Surrogate-model predictions

surrogate r²SCAN+rVV10 predicts that Pd(001)/Sn-terminated SrSnO3(010) (remark: this method failed a lab check: a work of adhesion's change between two substrates) has an ideal work of separation of 1.9 J/m². surrogate r²SCAN+rVV10 predicts that F-43m ScNiSb(100) on Pm-3m SrZrO3(110) has an ideal work of separation of 1.4 J/m². surrogate r²SCAN+rVV10 gives NdGa2(10-12) grown on Pt2Si(112) an ideal work of separation of 2.9 J/m². surrogate r²SCAN+rVV10 gives hexagonal C(0001) grown on fcc Co(110) an ideal work of separation of 0.7 J/m². surrogate r²SCAN+rVV10 gives Ni3B(010) grown on TiO2(112) [I41/amd] (remark: this method failed a lab check: work of separation) an ideal work of separation of 1.4 J/m². surrogate r²SCAN+rVV10 gives Ca(001)/O-terminated PdCoO2(0001) (remark: this method has passed no lab check, and failed one on pairs that react) an ideal work of separation of 4.9 J/m². surrogate r²SCAN+rVV10 predicts that BaSrTi2O6(110) [perovskite (100)] grown on SrHfO3(001) has an ideal work of separation of 1.6 J/m². surrogate r²SCAN+rVV10 gives Pm-3m ErMg(110) on I4/m Zr5Te4(100) an ideal work of separation of 1.5 J/m². surrogate r²SCAN+rVV10 predicts that YPd3(111) grown on Cu(100) has an ideal work of separation of 3.3 J/m². surrogate r²SCAN+rVV10 gives Bi2TeO5(100) grown on MoO3(100) an ideal work of separation of 0.3 J/m². surrogate r²SCAN+rVV10 predicts that Pb(111) on CaTiO3(100) (orthorhombic perovskite structure) (remark: this method failed a lab check: a work of adhesion's change between two substrates) has an ideal work of separation of 0.4 J/m². surrogate r²SCAN+rVV10 gives Ir(111)/WSi2(101) (remark: this method has passed no lab check, and failed one on pairs that react) an ideal work of separation of 4.5 J/m².